Values estimated by a neural network for materials that may not exist.

Task: estimate the ML-r²SCAN+rVV10 result for melt-quenched amorphous (B₂O₃)₀.₇₄(Y₂O₃)₀.₂₆ (remark: a learned potential made the glass).
Answer: elastic modulus 71 GPa

Q: What does ML-r2SCAN give for amorphous Co90B8Si2 (remark: a learned potential made the glass; the modulus is about 15% above a fully relaxed glass's)?
A: The elastic modulus is 160 GPa.

Task: estimate the ML-r²SCAN+rVV10 result for melt-quenched amorphous (Ta₂O₅)₀.₅₈(Nb₂O₅)₀.₂₉(Bi₂O₃)₀.₁₃ (remark: a learned potential made the glass).
Answer: elastic modulus 77 GPa

Task: estimate the ML-r²SCAN+rVV10 result for melt-quenched amorphous (Al₂O₃)₀.₆₇₅(SiO₂)₀.₂₉₁(P₂O₅)₀.₀₃₄ (remark: a learned potential made the glass).
Answer: elastic modulus 133 GPa

Q: What does ML-r²SCAN+rVV10 give for melt-quenched amorphous Ga₄₄Ge₁₁Se₄₅ (at.%) (remark: a learned potential made the glass)?
A: The elastic modulus is 52.5 GPa.

Task: estimate the ML-r²SCAN+rVV10 result for amorphous Ga7Se84S9 (remark: a learned potential made the glass).
Answer: elastic modulus 13.3 GPa

Task: estimate the ML-r²SCAN+rVV10 result for amorphous Zr60Al27Nb8Si5 oxide (remark: a learned potential made the glass).
Answer: elastic modulus 134 GPa

Task: estimate the ML-r²SCAN+rVV10 result for amorphous Hf55Sc45 oxynitride with 13% N (remark: a learned potential made the glass).
Answer: elastic modulus 148 GPa

Task: estimate the ML-r²SCAN+rVV10 result for amorphous Zr42Al33Sn25 oxide (remark: a learned potential made the glass).
Answer: elastic modulus 141 GPa

Task: estimate the ML-r2SCAN result for melt-quenched amorphous Fe₃₃Ti₂₆Si₁₄B₂₇ (at.%) (remark: a learned potential made the glass; the modulus is about 15% above a fully relaxed glass's).
Answer: elastic modulus 194 GPa

Task: estimate the ML-r²SCAN+rVV10 result for melt-quenched amorphous (K₂O)₀.₃₃₆(SiO₂)₀.₆₀₁(Y₂O₃)₀.₀₆₃ (remark: a learned potential made the glass).
Answer: elastic modulus 40.3 GPa

Task: estimate the ML-r2SCAN result for a-Co₇₄Fe₈B₁₈ (at.%) (remark: a learned potential made the glass; the modulus is about 15% above a fully relaxed glass's).
Answer: elastic modulus 174 GPa